## hexagonal Al2Te3 [P6_1, No. 169], Ga_Te
an ML model of the study of a defect (r²SCAN+rVV10, against HSE06's band edges) results
remark: further charges may be stable
defect formation enthalpy at mid-gap E_F under the growth conditions most favourable to the defect: 2.2 eV

## Ba2V4H10C13O15 [P-1], (20-1) surface, from the bulk band edges
ML-r²SCAN+U results
ionization potential: 5.2 eV